Values estimated by a neural network for real and hypothetical materials (not calculations)

ML-r²SCAN run on amorphous Si32Y2.1Al1.4O54.8N9.7 (remark: a learned potential made the glass) finished: static k value = 5.21
ML-r²SCAN run on amorphous tin-gallium-tellurium (56 at.% Sn, 27 at.% Ga and 17 at.% Te) (remark: a learned potential made the glass) finished: static k value = 27.6
ML-r²SCAN run on amorphous B23.4Si11.7Al6.7O37.9N20.4 (remark: a learned potential made the glass) finished: static k value = 5.03
ML-r²SCAN run on amorphous Si-Ti-La-O (cation ratio Si:Ti:La = 47:28:25) (remark: a learned potential made the glass) finished: static k value = 13.1
ML-r²SCAN run on amorphous germanium-silicon-selenium (45 at.% Ge, 9 at.% Si and 46 at.% Se) (remark: a learned potential made the glass) finished: static k value = 17.5
ML-r²SCAN run on amorphous B-Si-Zr-O (cation ratio B:Si:Zr = 48:27:25) (remark: a learned potential made the glass) finished: static k value = 6.84
ML-r²SCAN run on amorphous germanium-antimony-selenium (26 at.% Ge, 49 at.% Sb and 25 at.% Se) (remark: a learned potential made the glass) finished: static k value = 32.8
ML-r²SCAN run on amorphous Nb-Mg-Ge-O (cation ratio Nb:Mg:Ge = 46:45:9) (remark: a learned potential made the glass) finished: static k value = 16.3
ML-r²SCAN run on amorphous Ge25Te59Se16 (remark: a learned potential made the glass) finished: static k value = 21.5
ML-r²SCAN run on amorphous tantalum-tin-germanium-tellurium (24 at.% Ta, 8 at.% Sn, 44 at.% Ge and 24 at.% Te) (remark: a learned potential made the glass) finished: static k value = 24.4
ML-r²SCAN run on amorphous Ti-Pb-Y-Ta-O (cation ratio Ti:Pb:Y:Ta = 53:32:8:7) (remark: a learned potential made the glass) finished: static k value = 26.5
ML-r²SCAN run on amorphous Sn-Ga-Si-O (cation ratio Sn:Ga:Si = 70:17:13) (remark: a learned potential made the glass) finished: static k value = 12.8